## AgRhBr4 [C2/c]
ML-r2SCAN+rVV10 results
cohesive energy: 2.95 eV atom⁻¹